Estimated by a model fitted to DFT

With ML-estimated HSE06, we obtain for a single N atom replacing O and As at a site normally held by O on neighbouring sites in alpha-quartz SiO2 (P3221) a binding energy of the complex formed via As_O(+1) + N_O(+1) → As_O–N_O(+2) of 2.73 eV. Calculations on the interstitial Si atom in the -2 charge state in Hf0.5Zr0.5O2 in hafnia's polar orthorhombic form, with Hf and Zr in alternate (001) planes with ML-predicted HSE06 yield a migration energy of 1.01 eV. Calculations on Ba_i in charge state +2 in SnO2 (rutile) with estimated HSE06 yield a kinetic barrier to long-range diffusion of 1.37 eV. Calculations on a complex of Sn replacing a Hf atom and a Co interstitial in monoclinic HfO2 with surrogate HSE06 (remark: shallow levels aren't counted) yield a -1/-2 thermodynamic level below the CBM of 1.12 eV. With ML-predicted HSE06, we obtain for a nearest-neighbor pair of a Ga_i interstitial and a Ga atom at an interstitial site in beta-Ga2O3 (C2/m) a binding energy (positive if they attract) (Fermi level at the conduction band's bottom) of 0.69 eV. With estimated HSE06, we obtain for La substituting for In and the In vacancy side by side in bixbyite In2O3 (Ia-3) a binding energy (positive if they attract) (Fermi level at the conduction band's bottom) of 0.45 eV. Calculations on the Cd_Mg-Fe_i complex in rock-salt MgO with ML-HSE06 (remark: shallow levels aren't counted) yield a +3/+2 transition level relative to the CBM (downward) of 5.18 eV. Calculations on Cr_Zr with a neighbouring V_Zr in ZrN (Fm-3m) (rock-salt) with ML-r2SCAN yield a kinetic barrier to long-range diffusion of 3.69 eV. Calculations on interstitial C next to interstitial Cu in 4H-SiC with surrogate HSE06 (remark: shallow levels aren't counted) yield a ε(+2/+1) measured down from the conduction band edge of 2.46 eV. Calculations on Na in place of one Ca atom next to Zr at a Ca site in fluorite CaF2 with ML-estimated HSE06 yield a complex binding energy with E_F at the conduction band's bottom of -0.27 eV. With ML-estimated HSE06, we obtain for Sn on Si's site next to interstitial O in SiGe, ordered as zinc blende (the real alloy is random) a binding energy of the complex formed via Sn_Si(0) + O_i(0) → Sn_Si–O_i(0) of -0.04 eV. With estimated r2SCAN, we obtain for the +2 state of interstitial Ni in ZrO2 (tetragonal) an activation energy for migration of 2.27 eV.